monolayer molybdenum ditelluride contacted by Nb2CS2
functional: ML-r²SCAN+rVV10
unrelaxed work of separation: 0.4 J/m²

monolayer SnO on In(101)
functional: ML-r²SCAN+rVV10
unrelaxed work of separation: 0.4 J/m²

monolayer α-In2Se3 (tetrahedral indium down) contacted by molybdenum disilicide (110)
functional: ML-r²SCAN+rVV10
unrelaxed work of separation: 1.4 J/m²

monolayer BiOCl on Cu3Au(111)
functional: ML-r²SCAN+rVV10
unrelaxed work of separation: 0.4 J/m²

monolayer WSSe (S side down) contacted by niobium diselenide
functional: ML-r²SCAN+rVV10
unrelaxed work of separation: 0.3 J/m²

monolayer platinum diselenide contacted by cadmium(10-10)
functional: ML-r²SCAN+rVV10
unrelaxed work of separation: 0.5 J/m²

monolayer hafnium disulfide contacted by cobalt(0001)
functional: ML-r²SCAN+rVV10
unrelaxed work of separation: 1.2 J/m²

monolayer molybdenum disulfide contacted by nickel ditelluride
functional: ML-r²SCAN+rVV10
unrelaxed work of separation: 0.3 J/m²

monolayer gallium telluride contacted by platinum ditelluride
functional: ML-r²SCAN+rVV10
unrelaxed work of separation: 0.2 J/m²

monolayer WSi2N4 contacted by Td-WTe2
functional: ML-r²SCAN+rVV10
unrelaxed work of separation: 0.3 J/m²

monolayer platinum ditelluride contacted by antimony(0001)
functional: ML-r²SCAN+rVV10
unrelaxed work of separation: 0.3 J/m²

monolayer MoSi2N4 contacted by HfSiS
functional: ML-r²SCAN+rVV10
unrelaxed work of separation: 0.3 J/m²

monolayer WSSe (Se side down) contacted by niobium diselenide
functional: ML-r²SCAN+rVV10
unrelaxed work of separation: 0.3 J/m²

monolayer MoSi2N4 contacted by titanium diselenide
functional: ML-r²SCAN+rVV10
unrelaxed work of separation: 0.3 J/m²

monolayer tungsten disulfide contacted by magnesium(0001)
functional: ML-r²SCAN+rVV10
unrelaxed work of separation: 0.5 J/m²

monolayer arsenene on ZrTe2
functional: ML-r²SCAN+rVV10
unrelaxed work of separation: 0.2 J/m²

monolayer WSi2N4 contacted by tantalum nitride (100)
functional: ML-r²SCAN+rVV10
unrelaxed work of separation: 0.8 J/m²

monolayer tungsten diselenide contacted by molybdenum(110)
functional: ML-r²SCAN+rVV10
unrelaxed work of separation: 1.3 J/m²

monolayer antimony telluride contacted by Ta2Se
functional: ML-r²SCAN+rVV10
unrelaxed work of separation: 0.3 J/m²

monolayer bismuth selenide contacted by zirconium silicon sulfide
functional: ML-r²SCAN+rVV10
unrelaxed work of separation: 0.3 J/m²

monolayer gallium telluride contacted by ruthenium(10-10)
functional: ML-r²SCAN+rVV10
unrelaxed work of separation: 1.6 J/m²

monolayer zirconium trisulfide contacted by zirconium silicon selenide
functional: ML-r²SCAN+rVV10
unrelaxed work of separation: 0.3 J/m²

monolayer gallium selenide contacted by nickel(100)
functional: ML-r²SCAN+rVV10
unrelaxed work of separation: 1.1 J/m²

monolayer zirconium triselenide contacted by PtTe
functional: ML-r²SCAN+rVV10
unrelaxed work of separation: 0.3 J/m²